Approximate values: calculated results with some random noise added.

For a Σ9(221) CSL boundary in Cu with C inserted interstitially at site 3, the ΔE_seg per defect at the approximate r2SCAN (VASP, on a learned potential's structure, coarse mesh) level of theory is about -0.3 eV.
For the magnesium-copper pair (Mg_Si–Cu_i) in α-quartz silica (remark: Mg_Si–Cu_i(0) can rearrange into a lower defect; Mg_Si–Cu_i can rearrange into a lower defect), the approximate HSE06 acceptor ionization energy (0/−) is 4.36 eV.
According to approximate r2SCAN+rVV10 with HSE06 band edges, the n-type Schottky barrier height for a Ru (10-11) [P63/mmc]/BaCu2O2 (112) [I41/amd] stack (remark: this method failed a lab check: a barrier's change between two metals on one substrate) equals 0.74 eV.
For a solid solution of rhodium in titanium at a temperature of 800 K, the Gibbs free energy of grain boundary segregation expected from approximate r²SCAN is about -0.75 eV.
Turning to a CrP2/SiGe (100) Schottky contact (remark: this method failed its lab check), the approximate r2SCAN with HSE06 band edges n-type Schottky barrier height amounts to 0.80 eV.
For reference, the approximate r²SCAN transition level ε(+/0) measured from the VBM for B on Si's site next to interstitial O in β-Si3N4 (P63/m) (remark: B_Si–O_i(+1) can rearrange into a lower defect; B_Si–O_i(0) can rearrange into a lower defect; B_Si–O_i can rearrange into a lower defect) is about 0.06 eV.
The table lists the approximate HSE06 pairing energy (> 0 is attractive) for neutral pair from neutral constituents for the nitrogen-phosphorus pair (N_S–P_S) in molybdenite (molybdenum disulfide) (P63/mmc) as 0.3 eV.
Based on approximate HSE06, the pairing energy (> 0 is attractive) for neutral pair from neutral constituents for the nitrogen-tungsten pair (N_O–W_In) in monoclinic IGZO (P2/m, ordered alloy) is estimated at about 1.80 eV.
In the approximate r2SCAN+rVV10 with HSE06 band edges description of I-43d Sc4C3(100) on I-42m Zr3GeO8(001), the ΔEv (Sc4C3 relative to Zr3GeO8) is 3.89 eV.
For the diffusion activation energy of the zinc–vacancy pair moving on the aluminum sublattice in fcc aluminum, approximate r²SCAN yields 1.2 eV.
Going by approximate HSE06, the highest transition-state energy among solute hops for the tungsten–vacancy pair moving on the tin sublattice in rutile tin dioxide (q = -2) should be about 3.80 eV.
For reference, the approximate LDA (VASP, on a learned potential's structure) ΔE_seg per defect for a Σ3(111) grain boundary in Mo with its roomy atom taken out is -2.91 eV.
Checked the approximate r²SCAN energy on the substitutional site in the first atomic layer of Si relative to the main interface site for In in place of Ge or Si at the interface of Ge on Si(110) (1.59×10¹⁴ per cm²) and got about 0.21 eV.
System: Ga migration by the vacancy mechanism in Cu (Fm-3m, fcc, on Cu's site, paired with a vacancy of Cu); functional: approximate r²SCAN; solute–vacancy pair binding energy (negative = repulsive): 0.12 eV.
